Estimates for ideal, clean interfaces

* Fm-3m LiBr(110) on I-42d MgGeP2(100): surrogate r²SCAN+rVV10 work of separation per unit area 0.57 J m⁻²
* Cmcm Y3Ge4(001) on R-3m NaN3(11-20): surrogate r²SCAN+rVV10 (remark: this method failed a lab check: work of separation) work of separation per unit area 0.75 J m⁻²